Machine-learning estimates, not calculations

surrogate HSE06 gives the (B_Zr–N_O) defect complex in monoclinic zirconia a binding energy (positive if bound) for B_Zr^× + N_O^•••• → (B_Zr–N_O)^•••• of 3.75 eV. ML-HSE06 gives In on Sr's site next to Si on Sr's site in tetragonal SrTiO3 (I4/mcm) (remark: shallow levels aren't counted) an E(+1/0) - E_VBM of 3.34 eV. surrogate HSE06 gives the (As_O–Co_i) defect complex in monoclinic hafnium oxide (P2_1/c) a binding energy (positive if bound) for neutral pair from neutral constituents of 2.55 eV. estimated HSE06 gives the (Sb_Hf–Mn_i) defect complex in zircon-type hafnium silicate a binding energy (positive if bound) for neutral pair from neutral constituents of 2.02 eV. ML-predicted HSE06 gives the (Ca_B–O_N) defect complex in hexagonal boron nitride a binding energy (positive if bound) for Ca_B′ + O_N^× → (Ca_B–O_N)′ of 3.06 eV. ML-estimated r2SCAN predicts that interstitial sulfur (S_i) diffusion in GaN (gallium nitride) (q = -2) has a migration barrier of 1.27 eV. surrogate HSE06 gives the (Au_C–Mg_C) defect complex in 4H-silicon carbide (remark: shallow levels aren't counted) an E_CBM - E(+2/+1) of 2.65 eV. ML-predicted HSE06 predicts that Ba on Al's site next to La on Al's site in wurtzite AlN (P63mc) (remark: shallow levels aren't counted) has an E_CBM - E(0/−1) of 3.91 eV. estimated HSE06 predicts that P on O's site next to Ta on In's site in bixbyite In2O3 (Ia-3) has a binding energy (positive if bound) for P_O^••• + Ta_In^•• → (P_O–Ta_In)^••••• of -1.62 eV. estimated r2SCAN predicts that interstitial tin (Sn_i) diffusion in Si (silicon) (q = +1) has a migration barrier of 1.1 eV. ML-predicted HSE06 predicts that Nb on W's site next to Se on S's site in 2H-WS2 (P63/mmc) has a binding energy (positive if bound) for Fermi energy at the valence band edge of -0.06 eV. ML-estimated r2SCAN gives interstitial sulfur (S_i) diffusion in β-silicon nitride (q = +2) a migration barrier of 0.62 eV.